The numbers that follow are not calculations or measurements: all are machine-learned estimates of what the specified method would give. Some random noise has been added.

The ML-predicted HSE06 result for the binding energy (positive if they attract) (between neutral defects) of a Zn-on-B substitution adjacent to a Mg-on-B substitution in h-BN is about 0.7 eV.
For interstitial Cl adjacent to a H dopant on an O site in bixbyite indium(III) oxide, the ML-predicted HSE06 E_bind for neutral pair from neutral constituents (energy cost of separating the pair) is 3.64 eV.
Density functional theory with ML-predicted HSE06 puts the binding energy (positive if they attract) (between neutral defects) for the Al-Au pair (Al<sub>In</sub>–Au<sub>i</sub>) in bixbyite diindium trioxide (#206) at 0.4 eV.
Next is the first-neighbour pair formed by lithium on the Te sublattice and a single yttrium atom replacing Te in monolayer MoTe2, where ML-predicted HSE06 puts the binding energy (separated minus paired, all defects neutral) at 0.8 eV.
Applied to In on Be's site next to Te on O's site in wurtzite BeO (P63mc), ML-predicted HSE06 gives the binding energy of the complex (positive if bound) for neutral defects as -0.8 eV.
At the ML-predicted HSE06 level, the association energy for neutral pair from neutral constituents (positive = bound) for an arsenic dopant on an oxygen site neighboring a silver interstitial (As_O–Ag_i) in monoclinic ZrO2 is about 3.2 eV.
The binding energy (neutral defects, isolated defects minus complex) for Br_O-V_O in zinc oxide, according to ML-predicted HSE06, is -0.1 eV.
Within ML-predicted HSE06, the pairing energy (positive if bound) for neutral defects for the Te–C complex (Te(Se)–C(i)) in zincblende zinc(II) selenide (F-43m) comes to 1.0 eV.
Within the ML-predicted HSE06 approximation, the binding energy (neutral defects, isolated defects minus complex) for a vacancy on the oxygen sublattice next to a strontium-on-cerium substitution in ceria (CeO<sub>2</sub>) (Fm-3m) takes the value 2.7 eV.
ML-predicted HSE06 | a complex of the Fe interstitial and Ga-site Pd in gallium nitride | pair binding energy (neutral defects, energy released on pairing) | 2.3 eV
At the ML-predicted HSE06 level, the E$_b$ for neutral defects (isolated defects minus complex) for interstitial Nb next to interstitial Sc in cubic Sc2O3 (Ia-3) is -0.3 eV.
Note on the Fe-Fe pair (Fe$_{\mathrm{W}}$–Fe$_{\mathrm{i}}$) in 2H-WSe$_{2}$: binding energy (positive if they attract) (between neutral defects) with ML-predicted HSE06 is 2.2 eV.
If you need the binding energy (positive if they attract) (between neutral defects) for a complex of a W atom occupying a Ti lattice site and a H atom occupying an O lattice site in anatase TiO2, ML-predicted HSE06 gives about -0.6 eV.
For Sb on N's site next to interstitial Ta in h-BN (P63/mmc), the ML-predicted HSE06 binding energy of the complex for neutral pair from neutral constituents (energy cost of separating the pair) is 0.74 eV.
Modelling a vacancy–Co defect pair (Va_Sn–Co_i) in rutile O2Sn (P4_2/mnm) with ML-predicted HSE06, one finds that the binding energy of the complex (neutral defects, positive = bound) is 8.9 eV.
Applied to Ba_Al–S_O in corundum (Al2O3), ML-predicted HSE06 gives the binding energy (positive if they attract) (between neutral defects) as 0.1 eV.
At the ML-predicted HSE06 level, the E_b for neutral pair from neutral constituents (positive if bound) for a vacancy of Si next to As on Zr's site in ZrSiO4 (I41/amd) is 5.36 eV.
